Estimates for ideal, clean interfaces

Al (111) in contact with ZnTiO3 (10−14) (ilmenite structure)
functional: ML-estimated r2SCAN+rVV10
remark: this method failed a lab check: a work of adhesion's change between two substrates
interfacial work of separation: 1.27 J m-2

I4/mcm Ta2Si(101) on P63/mmc Ti2GaN(0001)
functional: ML-estimated r2SCAN+rVV10
interfacial work of separation: 4.39 J m-2

Fm-3m HgPo(100) on R-3c Ni3C(10-14)
functional: ML-estimated r2SCAN+rVV10
interfacial work of separation: 2.59 J m-2

tetragonal PtS (112) with a rock-salt MgO (100) overlayer
functional: ML-estimated r2SCAN+rVV10
interfacial work of separation: 0.71 J m-2

CuPd (110) in contact with TaN (001) (rock salt structure)
functional: ML-estimated r2SCAN+rVV10
remark: this method has passed no lab check, and failed one on pairs that react
interfacial work of separation: 3.03 J m-2

antifluorite Rh2P (111) with a L12 VIr3 (111) overlayer
functional: ML-estimated r2SCAN+rVV10
interfacial work of separation: 3.51 J m-2

1T'-MoTe2 (001) with a hexagonal Tb (0001) overlayer
functional: ML-estimated r2SCAN+rVV10
interfacial work of separation: 2.04 J m-2

Cu (001) in contact with NiGe (111) (MnP structure)
functional: ML-estimated r2SCAN+rVV10
remark: this method has passed no lab check, and failed one on pairs that react
interfacial work of separation: 2.71 J m-2

P4/nmm BaHBr(001) on Fm-3m LiH(100)
functional: ML-estimated r2SCAN+rVV10
interfacial work of separation: 0.2 J m-2

TiAl(101) on OsO2(101) (rutile structure)
functional: ML-estimated r2SCAN+rVV10
remark: this method has passed no lab check, and failed one on pairs that react
interfacial work of separation: 4.78 J m-2

α-CdP2 (110) with a wolframite InNbO4 (110) overlayer
functional: ML-estimated r2SCAN+rVV10
interfacial work of separation: 0.95 J m-2

trigonal InSiTe3 (0001) with a zircon-type CaCrO4 (100) overlayer
functional: ML-estimated r2SCAN+rVV10
interfacial work of separation: 0.31 J m-2

Pm-3m TmTl(110) on P-421c Pd4S(001)
functional: ML-estimated r2SCAN+rVV10
interfacial work of separation: 3.52 J m-2

orthorhombic PtSi (100) with a fcc Pd (111) overlayer
functional: ML-estimated r2SCAN+rVV10
interfacial work of separation: 3.85 J m-2

cubic KMgF3 (110) with a rhombohedral BaTiO3 (11-20) overlayer
functional: ML-estimated r2SCAN+rVV10
interfacial work of separation: 2.24 J m-2

Cd (0001) in contact with LiF (001) (rock salt structure)
functional: ML-estimated r2SCAN+rVV10
remark: this method failed a lab check: a work of adhesion's change between two substrates
interfacial work of separation: 0.28 J m-2

Ga (010) in contact with YF3 (001) (β-YF3 structure)
functional: ML-estimated r2SCAN+rVV10
remark: this method failed a lab check: a work of adhesion's change between two substrates
interfacial work of separation: 0.45 J m-2

cubic TmAu (111) with a body-centered tetragonal In (101) overlayer
functional: ML-estimated r2SCAN+rVV10
interfacial work of separation: 2.08 J m-2

tetragonal TlInSe2 (110) with a L12 ThRh3 (100) overlayer
functional: ML-estimated r2SCAN+rVV10
remark: this method failed a lab check: work of separation
interfacial work of separation: 2.65 J m-2

hexagonal NiSb (10-10) with a hexagonal Ti (0001) overlayer
functional: ML-estimated r2SCAN+rVV10
interfacial work of separation: 3.17 J m-2

tetragonal ZnSiAs2 (110) with a tetragonal CuGaSe2 (110) overlayer
functional: ML-estimated r2SCAN+rVV10
interfacial work of separation: 1.42 J m-2

tetragonal Ir3Si (001) with a marcasite-type NiSb2 (010) overlayer
functional: ML-estimated r2SCAN+rVV10
interfacial work of separation: 2.73 J m-2

Pm-3m LuMg(100) on P63/mcm Hf5Ge3(10-10)
functional: ML-estimated r2SCAN+rVV10
interfacial work of separation: 3.12 J m-2

I41/amd Sn(100) on P4/nmm BaHI(001)
functional: ML-estimated r2SCAN+rVV10
remark: this method failed a lab check: work of separation
interfacial work of separation: 0.25 J m-2